Estimates for ideal, clean interfaces

At the surrogate r2SCAN+rVV10 level, Pm-3m NbIr3(110) on R-3 Y6WO12(11-20) (remark: this method failed a lab check: work of separation) shows an ideal work of separation (W<sub>sep</sub>) of 1.8 J m⁻². According to surrogate r2SCAN+rVV10, a 3C-Ag(100)/cubic TmMg(100) stack has an ideal work of separation (W<sub>sep</sub>) of 2.4 J m⁻². According to surrogate r2SCAN+rVV10, a pyrite-type PdSb<sub>2</sub>(111)/B2 TmTl(111) stack has an ideal work of separation (W<sub>sep</sub>) of 2.7 J m⁻². According to surrogate r2SCAN+rVV10, an orthorhombic Ag<sub>3</sub>Sn(001)/hexagonal AlN(10-10) stack (remark: this method failed a lab check: work of separation) has an ideal work of separation (W<sub>sep</sub>) of 1.7 J m⁻². At the surrogate r2SCAN+rVV10 level, a tetragonal BaWO<sub>4</sub>(101)/orthorhombic BaPdS<sub>2</sub>(010) stack shows an ideal work of separation (W<sub>sep</sub>) of 0.9 J m⁻². At the surrogate r2SCAN+rVV10 level, Pnma Co2Si(001) on Fm-3m Au(111) shows an ideal work of separation (W<sub>sep</sub>) of 2.9 J m⁻². At the surrogate r2SCAN+rVV10 level, P4/nmm Ta2Se(001) on Im-3m Mo(100) shows an ideal work of separation (W<sub>sep</sub>) of 2 J m⁻². At the surrogate r2SCAN+rVV10 level, a hexagonal BeO(11-20)/cubic RbBr(110) stack shows an ideal work of separation (W<sub>sep</sub>) of 0.3 J m⁻². According to surrogate r2SCAN+rVV10, an orthorhombic AgCuS(001)/antifluorite Na<sub>2</sub>O(111) stack has an ideal work of separation (W<sub>sep</sub>) of 0.8 J m⁻². At the surrogate r2SCAN+rVV10 level, a La(001) coating on ReB<sub>2</sub>(11−20) (remark: this method has passed no lab check, and failed one on pairs that react) shows a separation work of 3.5 J m⁻². At the surrogate r2SCAN+rVV10 level, a Cu(111) coating on VN(001) (remark: this method has passed no lab check, and failed one on pairs that react) shows a separation work of 1.8 J m⁻². According to surrogate r2SCAN+rVV10, P42/mnm TaO2(101) on R3m ZrCl2(0001) (remark: this method failed a lab check: work of separation) has an ideal work of separation (W<sub>sep</sub>) of 0.4 J m⁻². At the surrogate r2SCAN+rVV10 level, a rock-salt NbN(100)/tetragonal Na<sub>2</sub>HgO<sub>2</sub>(110) stack (remark: this method failed a lab check: work of separation) shows an ideal work of separation (W<sub>sep</sub>) of 2 J m⁻². At the surrogate r2SCAN+rVV10 level, a cubic NbO(110)/rhombohedral KDyS<sub>2</sub>(10-14) stack (remark: this method failed a lab check: work of separation) shows an ideal work of separation (W<sub>sep</sub>) of 1.3 J m⁻². At the surrogate r2SCAN+rVV10 level, a cubic MgAu(110)/hexagonal La<sub>10</sub>Si<sub>8</sub>O<sub>3</sub>(10-10) stack shows an ideal work of separation (W<sub>sep</sub>) of 1.7 J m⁻². At the surrogate r2SCAN+rVV10 level, a tetragonal Ti<sub>2</sub>N(111)/orthorhombic CrSBr(001) stack (remark: this method failed a lab check: work of separation) shows an ideal work of separation (W<sub>sep</sub>) of 0.8 J m⁻². According to surrogate r2SCAN+rVV10, a body-centered cubic Nb(110)/B1 LiF(100) stack (remark: this method failed a lab check: work of separation) has an ideal work of separation (W<sub>sep</sub>) of 0.5 J m⁻². At the surrogate r2SCAN+rVV10 level, a tetragonal TaRu(110)/body-centered cubic V(110) stack shows an ideal work of separation (W<sub>sep</sub>) of 5.1 J m⁻². According to surrogate r2SCAN+rVV10, R-3m PtTe(0001) on Pm-3m ScAl3(111) has an ideal work of separation (W<sub>sep</sub>) of 1.2 J m⁻². According to surrogate r2SCAN+rVV10, a cubic V<sub>3</sub>Sn(100)/cubic In<sub>2</sub>O<sub>3</sub>(100) stack (remark: this method failed a lab check: work of separation) has an ideal work of separation (W<sub>sep</sub>) of 3.4 J m⁻². According to surrogate r2SCAN+rVV10, an orthorhombic Ag<sub>3</sub>Sn(001)/cubic LaTe(100) stack has an ideal work of separation (W<sub>sep</sub>) of 1.3 J m⁻². According to surrogate r2SCAN+rVV10, P6/mmm YCu5(10-10) on Fm-3m Fe3Al(100) has an ideal work of separation (W<sub>sep</sub>) of 3.3 J m⁻². According to surrogate r2SCAN+rVV10, Fm-3m Cu(100) on Fm-3m Co(110) has an ideal work of separation (W<sub>sep</sub>) of 3.1 J m⁻². According to surrogate r2SCAN+rVV10, P63/mcm Zr5Ge3(0001) on Fm-3m Pt(111) has an ideal work of separation (W<sub>sep</sub>) of 4.7 J m⁻².